{"compound": "orthorhombic Na2Mo3Se4 (sodium molybdenum selenide)", "space_group": "#19", "method": "ML-r2SCAN", "largest magnetic moment from the spin density integrated over an atomic sphere [Bohr magnetons]": 0.62}
{"compound": "YAg7Co16Al8", "space_group": "Fm-3m", "method": "ML-r2SCAN", "absolute DOS spin polarization at EF [%]": 8.9}
{"compound": "Ti7Rh6", "space_group": "R-3m", "method": "ML-r2SCAN", "unscreened free-carrier plasma energy ħω_p [eV]": 2.58}
{"compound": "triclinic Sr2CaAg6Hg6O12", "space_group": "#2", "method": "ML-r2SCAN", "elastic constant C13 [GPa]": 47}
{"compound": "Rb5OAtCl2", "space_group": "Immm", "method": "ML-r2SCAN+rVV10", "hole density-of-states effective mass [m_0]": 5.3}
{"compound": "hexagonal Ag2VRh3 intermetallic", "space_group": "#194", "method": "ML-r2SCAN", "Debye temperature [K]": 317}
{"compound": "trigonal Ba3Mn3Si5Sb4Se22", "space_group": "#164", "method": "ML-r2SCAN+rVV10", "K/G": 1.90}
{"compound": "Sc3NiRh2Al3", "space_group": "P-62m", "method": "ML-r2SCAN", "position of the reflectivity dip [nm]": 623}